Task: estimate the ML-r²SCAN result for the (100) surface of AgInCr4O8 [F-43m] (from the bulk band edges).
Answer: EA 3.58 eV

Q: What does ML-HSE06 give for the (100) facet of In$_4$S$_3$ [P2$_1$, No. 4] (from the bulk band edges)?
A: The EA is 4.03 eV.

Q: What does ML-r²SCAN give for the (010) facet of LaNbO$_4$ [Cmc2$_1$, No. 36] (from the bulk band edges)?
A: The EA is 3.29 eV.

Q: What does ML-r2SCAN+rVV10 give for the (001) facet of Ba$_7$Ca$_7$Ge$_5$SeS$_{18}$ [P$\bar{1}$, No. 2] (from the bulk band edges)?
A: The EA is 2.48 eV.